# Neural-network predictions for materials that may not exist

ML-r²SCAN gives K6U2O9 (space group Fm-3m) a ΔEf of -2.62 eV per atom.
ML-r²SCAN+U gives RbPtF3 (space group I4/mcm) a ΔEf of -2.02 eV per atom.
ML-r²SCAN gives WN (space group P4/mmm) a ΔEf of -0.34 eV per atom.
ML-r²SCAN gives Ba3Sr3Zr8Zn2O24 (space group P4/mmm) a ΔEf of -3.40 eV per atom.
ML-r²SCAN predicts that Ti2(PO4)2(SO4) (space group Cc) has a ΔEf of -2.52 eV per atom.
ML-r²SCAN predicts that Ti4NbZn3N2 (space group R-3m) has a ΔEf of -0.92 eV per atom.
ML-r²SCAN gives VSe2Sr2 (space group C2/m) a ΔEf of -1.58 eV per atom.
ML-r²SCAN gives Ba3Er2In2Sn6Pd4 (space group Fm-3m) a ΔEf of -0.77 eV per atom.
ML-r²SCAN gives K6Si2O7 (space group P2_1/c) a ΔEf of -2.39 eV per atom.
ML-r²SCAN predicts that Pt3Cu2Ga2 (space group Ibam) has a ΔEf of -0.43 eV per atom.
ML-vdW-DF-cx gives Hf3C2S (space group P6_3/mmc) a ΔEf of -1.33 eV per atom.
ML-r²SCAN gives CaLa3C6 (space group C2) a ΔEf of -0.24 eV per atom.
ML-r²SCAN gives Pd8CuIn2 (space group C2/m) a ΔEf of -0.34 eV per atom.
ML-r²SCAN predicts that Ac2FeAlO6 (space group Fm-3m) has a ΔEf of -3.19 eV per atom.
ML-r²SCAN+U+rVV10 predicts that Ba4TaNbFe2O12 (space group Cmm2) has a ΔEf of -2.97 eV per atom.
ML-r²SCAN+U+rVV10 gives Cs2MoBr4F2 (space group C2/m) a ΔEf of -1.88 eV per atom.
ML-r²SCAN+rVV10 predicts that Sn3O2 (space group Pmmm) has a ΔEf of -1.03 eV per atom.
ML-r²SCAN+rVV10 predicts that CsBa2AsO (space group P-1) has a ΔEf of -1.69 eV per atom.
ML-r²SCAN gives RaAgZnF7 (space group Fdd2) a ΔEf of -2.51 eV per atom.
ML-r²SCAN predicts that YSr (space group Cmcm) has a ΔEf of 0.10 eV per atom.
ML-r²SCAN+rVV10 gives SiPSe (space group P21/c) a ΔEf of -0.29 eV per atom.
ML-r²SCAN predicts that Ta3Nb4Sn (space group C2) has a ΔEf of -0.05 eV per atom.
ML-r²SCAN gives V2NiB3 (space group Fmmm) a ΔEf of -0.67 eV per atom.
ML-r²SCAN+U predicts that Co8(AlO4)(PO4)3F4 (space group P1) has a ΔEf of -2.05 eV per atom.
ML-r²SCAN gives MgSc2GeO6 (space group Aem2) a ΔEf of -3.03 eV per atom.
ML-r²SCAN+rVV10 gives Li2Ga2Se3S (space group C2) a ΔEf of -1.07 eV per atom.
ML-r²SCAN+rVV10 predicts that BaLaPd2Sb2 (space group P-3m1) has a ΔEf of -1.16 eV per atom.
ML-r²SCAN gives Sc5TaRu6 (space group I4/mmm) a ΔEf of -0.63 eV per atom.
ML-r²SCAN+U+rVV10 gives LaMn4Fe3Bi4O18 (space group Pmn21) a ΔEf of -1.89 eV per atom.
ML-r²SCAN predicts that CaAl9Zn13Ga (space group P4mm) has a ΔEf of -0.03 eV per atom.
ML-r²SCAN predicts that LiW3O9F (space group Pbam) has a ΔEf of -2.39 eV per atom.
ML-r²SCAN+U gives Li2Ca6Mn8Si15H3O42(BO3) (space group P1) a ΔEf of -2.83 eV per atom.